Machine-learning estimates, not calculations

the hexagonal tungsten mononitride (0001)/orthorhombic Pt3Ge2(100) interface was studied in ML-estimated r2SCAN+rVV10, where its work of separation equals 4.34 J/m2.
Within ML-estimated r2SCAN+rVV10, F-43m TiCoSb(110) on R-3 BaSnF6(01-12) is found to have a work of separation of 0.65 J/m2.
Within ML-estimated r2SCAN+rVV10, lead fluoride (111) (fluorite structure) with a ruthenium aluminide (110) overlayer (remark: this method failed a lab check: a work of adhesion's change between two substrates) is found to have a work of separation of 0.98 J/m2.
P4/mmm FePd(101) on P63/m PrBr3(11-20) was studied in ML-estimated r2SCAN+rVV10 (remark: this method failed a lab check: work of separation), where its work of separation equals 0.53 J/m2.